Surrogate-model predictions

Within surrogate HSE06, a complex of Cd on the Al site and N at an O site in α-Al2O3 is found to have a neutral complex dissociation energy of 1.25 eV.

Within ML-HSE06, the Cl interstitial directly beside Li occupying one Al site in wurtzite AlN (remark: shallow levels aren't counted) is found to have a 0/-1 charge-state transition energy above the VBM of 1.49 eV.

Vacancy-mediated germanium diffusion in MgO in Fm-3m (rock-salt, on Mg's site, paired with a vacancy of Mg, charge 0) was studied in estimated r2SCAN, where its long-range migration barrier equals 2.56 eV.

The Ge_Al-N_i complex in rhombohedral LaAlO3 was studied in surrogate HSE06, where its stabilization energy of the pair in Ge_Al(+1) + N_i(+1) → Ge_Al–N_i(+2) equals -0.1 eV.

Within ML-estimated HSE06, one Lu atom in place of a host Zn atom paired with the Ga-on-O substitution at nearest-neighbour distance in zincite (ZnO) is found to have a charge-neutral pair binding energy of 2.22 eV.

A complex of a single Y atom replacing Hf and the Mn interstitial at nearest-neighbour separation in baddeleyite-type HfO2 was studied in estimated HSE06, where its stabilization energy of the pair in Y_Hf(-1) + Mn_i(+1) → Y_Hf–Mn_i(0) equals 0.45 eV.

A nearest-neighbor pair of a Co_i interstitial and tantalum on the zirconium site in monoclinic ZrO2 in P21/c was studied in ML-HSE06, where its binding energy (positive if they attract) (between neutral defects) equals 0.37 eV.

Sb substituting for Ge beside Ag on the Si site in SiGe, ordered as zinc blende (the real alloy is random) was studied in estimated HSE06, where its binding energy (positive if they attract) (between neutral defects) equals 1.31 eV.

Substitutional C on the N site directly beside S at a site normally held by N in β-Si3N4 was studied in ML-predicted HSE06 (remark: shallow levels aren't counted), where its (+2/+1) level measured from the valence band maximum equals 0.73 eV.

Ta migration by the interstitial mechanism in Ge in Fd-3m (diamond-cubic, charge +1) was studied in ML-estimated HSE06, where its migration enthalpy equals 1.62 eV.

Si substituting for Ga beside a Re_Ga substitution in β-Ga2O3 in C2/m was studied in surrogate HSE06 (remark: shallow levels aren't counted), where its (+3/+2) level measured from the valence band maximum equals 2.23 eV.

Within ML-predicted HSE06, Fe on Sn's site next to Li on Sn's site in tetragonal SnO is found to have a binding energy (Fermi level at the conduction band's bottom) of 0.1 eV.

Within ML-HSE06, an In atom occupying a Sc site next to a Re atom occupying a Sc site in C-type Sc2O3 is found to have a defect-pair binding energy for In_Sc(0) + Re_Sc(+3) → In_Sc–Re_Sc(+3) of 0.09 eV.

Within ML-estimated HSE06, one Lu atom in place of a host Si atom and a single Mo atom replacing Hf on neighbouring sites in HfSiO4 in I41/amd is found to have a stabilization energy of the pair in Lu_Si(-1) + Mo_Hf(0) → Lu_Si–Mo_Hf(-1) of 0.38 eV.

A W_Ga substitution beside Ga replacing an As atom in zinc-blende GaAs was studied in estimated HSE06 (remark: shallow levels aren't counted), where its transition level above valence band (+1/0) equals 0.82 eV.

Within estimated HSE06, the Mo_Ce-V_O complex in fluorite CeO2 (remark: shallow levels aren't counted) is found to have a position of the 0/-1 level above the VBM of 3.19 eV.